Within ML-r2SCAN, VRu3C (vanadium ruthenium carbide) [Pm-3m] is found to have a plasma frequency of 4.2 eV.